Output of a DFT surrogate for materials that may not exist:

We ran ML-HSE06 + SOC on an In<sub>x</sub>Al<sub>1−x</sub>As (x = 0.4375)/GaP heterostructure, (001) orientation, at the in-plane lattice constant of AlAs<sub>0.9375</sub>P<sub>0.0625</sub> (remark: this method failed a lab check) and found that its CBM of GaP relative to In<sub>0.4375</sub>Al<sub>0.5625</sub>As is -0.16 eV.